Approximate values: calculated results with some random noise added.

The predicted binding energy (positive if they attract) (between neutral defects) for a magnesium–yttrium defect pair (Mg_Hf–Y_Hf) in monoclinic ordered Hf₀.₅Zr₀.₅O₂ (Pc, chemically ordered alloy) (remark: Mg_Hf–Y_Hf can rearrange into a lower defect; the host may rearrange around Mg_Hf(0)), using approximate HSE, is 1.62 eV.
Density functional theory with approximate HSE puts the binding energy (positive if they attract) (between neutral defects) for an aluminum–fluorine defect pair (Al_Ge–F_O) in rutile GeO₂ (P4₂/mnm) at 3.7 eV.
Q: What is the approximate HSE binding energy (positive if they attract) (between neutral defects) for a gold–manganese defect pair (Au_Si–Mnᵢ) in c-Si? A: about 1.85 eV.
The binding energy (positive if they attract) (between neutral defects) for a carbon–lanthanum defect pair (C_O–La_Hf) in polar orthorhombic HfO₂ (Pca2₁), according to approximate HSE, is about 2.66 eV.
Our approximate HSE estimate of the binding energy (positive if they attract) (between neutral defects) for an aluminum–aluminum defect pair (Al_Si–Al_Si) in tetragonal ZrSiO₄ (I4₁/amd) is 1.37 eV.
In this work, the binding energy (positive if they attract) (between neutral defects) for Sc on Al's site next to a vacancy of Al in wurtzite AlN (P63mc) (remark: Sc_Al–v_Al can rearrange into a lower defect; v_Al can rearrange into a lower defect) at the approximate HSE level is about 0.29 eV.
According to approximate HSE, the binding energy (positive if they attract) (between neutral defects) for a titanium–carbon defect pair (Ti_Si–Cᵢ) in 4H-SiC equals about 1.44 eV.
With approximate HSE, the binding energy (positive if they attract) (between neutral defects) for N on O's site next to Zr on Al's site in α-Al2O3 (R-3c) is 3.96 eV.
If approximate HSE is used for Al on Si's site next to interstitial F in α-quartz SiO2 (P3221) (remark: Al_Si–F_i(0) can rearrange into a lower defect; Al_Si–F_i can rearrange into a lower defect; F_i can rearrange into a lower defect), the resulting binding energy (positive if they attract) (between neutral defects) is 1.3 eV.
Applied to a lithium–phosphorus defect pair (Li_Ga–P_N) in wurtzite GaN (P6₃mc) (remark: Li_Ga–P_N can rearrange into a lower defect), approximate HSE gives the binding energy (positive if they attract) (between neutral defects) as 1.67 eV.
